Surrogate-model predictions

We ran ML-estimated r2SCAN+rVV10 on the cubic TiRu(100)/cubic PdGa(100) interface and found that its work of separation is 3.4 J/m².
We ran ML-estimated r2SCAN+rVV10 on the cubic Al(100)/SiC(110) [F4̄3m] interface (remark: this method failed a lab check: work of separation) and found that its work of separation is 2.6 J/m².
When the orthorhombic V₂B₃(111)/orthorhombic SrSi₆N₈(010) interface is calculated with ML-estimated r2SCAN+rVV10 (remark: this method failed a lab check: work of separation), the work of separation is 1.8 J/m².
When the tetragonal TaP(001)/cubic CoAl(110) interface is calculated with ML-estimated r2SCAN+rVV10, the work of separation is 4.6 J/m².
When the tetragonal CuAu(001)/orthorhombic TaNi₃(010) interface is calculated with ML-estimated r2SCAN+rVV10, the work of separation is 4.3 J/m².
We ran ML-estimated r2SCAN+rVV10 on the cubic Ti₃AlN(111)/tetragonal TaO₂(101) interface and found that its work of separation is 3.7 J/m².
When Im-3m Cr(100) on P4mm PbTiO3(210) is calculated with ML-estimated r2SCAN+rVV10 (remark: this method failed a lab check: work of separation), the work of separation is 2.5 J/m².
When the cubic NdMg₂(111)/hexagonal Ho(101̄1) interface is calculated with ML-estimated r2SCAN+rVV10, the work of separation is 2.2 J/m².
When the cubic NdPt₂(111)/cubic ErMg(110) interface is calculated with ML-estimated r2SCAN+rVV10, the work of separation is 2.9 J/m².
When the cubic Pt(110)/cubic PtIn₂(110) interface is calculated with ML-estimated r2SCAN+rVV10, the work of separation is 3.3 J/m².
When the hexagonal LaZn₅(0001)/cubic SiC₂N₄(111) interface is calculated with ML-estimated r2SCAN+rVV10 (remark: this method failed a lab check: work of separation), the work of separation is 1.3 J/m².
When P63/mmc Re(10-10) on P63/mmc Ti2InN(10-10) is calculated with ML-estimated r2SCAN+rVV10, the work of separation is 2.9 J/m².
When the hexagonal Ti₂AlN(0001)/cubic MgIn₂S₄(100) interface is calculated with ML-estimated r2SCAN+rVV10 (remark: this method failed a lab check: work of separation), the work of separation is 2.9 J/m².
When the cubic PtIn₂(111)/cubic NdHg(111) interface is calculated with ML-estimated r2SCAN+rVV10, the work of separation is 2.1 J/m².
When the tetragonal Sn(110)/orthorhombic TiGe₂(010) interface is calculated with ML-estimated r2SCAN+rVV10, the work of separation is 1.5 J/m².
When the hexagonal LaCu₂(0001)/trigonal SrMg₂Sb₂(101̄1) interface is calculated with ML-estimated r2SCAN+rVV10 (remark: this method failed a lab check: work of separation), the work of separation is 1.3 J/m².
We ran ML-estimated r2SCAN+rVV10 on the NaCl(110)–Re(0001) interface (remark: this method failed a lab check: a work of adhesion's change between two substrates) and found that its work of separation is 0.5 J/m².
When the cubic ZrMo₂(100)/cubic TlBr(100) interface is calculated with ML-estimated r2SCAN+rVV10 (remark: this method failed a lab check: work of separation), the work of separation is 1.5 J/m².
When the trigonal MgI₂(0001)/orthorhombic BaGeO₃(001) interface is calculated with ML-estimated r2SCAN+rVV10, the work of separation is 0.2 J/m².
When the orthorhombic OsP₂(010)/orthorhombic Si₂CN₄(100) interface is calculated with ML-estimated r2SCAN+rVV10, the work of separation is 1.2 J/m².
When Rh(111) on MgTiO3(0001) (ilmenite structure) is calculated with ML-estimated r2SCAN+rVV10 (remark: this method failed a lab check: a work of adhesion's change between two substrates), the work of separation is 1.1 J/m².
When the hexagonal Lu(0001)/rhombohedral KBrO₃(112̄0) interface is calculated with ML-estimated r2SCAN+rVV10 (remark: this method failed a lab check: work of separation), the work of separation is 8.5 J/m².
We ran ML-estimated r2SCAN+rVV10 on the tetragonal CrO₂(100)/TiO₂(100) [P4₂/mnm] interface (remark: this method failed a lab check: work of separation) and found that its work of separation is 2.5 J/m².
We ran ML-estimated r2SCAN+rVV10 on Pm-3m NdZn(110) on I4/mcm V5Si3(101) and found that its work of separation is 3 J/m².
When the cubic Al(110)/trigonal HfS₂(0001) interface is calculated with ML-estimated r2SCAN+rVV10 (remark: this method failed a lab check: work of separation), the work of separation is 0.6 J/m².
When the rhombohedral PtCoO₂(011̄2)/tetragonal GeO₂(110) interface is calculated with ML-estimated r2SCAN+rVV10 (remark: this method failed a lab check: work of separation), the work of separation is 1.7 J/m².
We ran ML-estimated r2SCAN+rVV10 on Pnma PdSi(011) on P-421c Pd4Se(100) and found that its work of separation is 3.7 J/m².
We ran ML-estimated r2SCAN+rVV10 on the cubic ScSb(100)/cubic VH₂(110) interface and found that its work of separation is 1.7 J/m².
When the cubic HfB₁₂(111)/cubic TiRu(111) interface is calculated with ML-estimated r2SCAN+rVV10, the work of separation is 5.3 J/m².
We ran ML-estimated r2SCAN+rVV10 on the cubic RuAl(100)/cubic ErAs(100) interface and found that its work of separation is 4 J/m².
When the cubic YH₂(110)/cubic ZnS(100) interface is calculated with ML-estimated r2SCAN+rVV10 (remark: this method failed a lab check: work of separation), the work of separation is 1.9 J/m².
We ran ML-estimated r2SCAN+rVV10 on the tetragonal W₅Si₃(110)/cubic CuAu₃(111) interface and found that its work of separation is 3.3 J/m².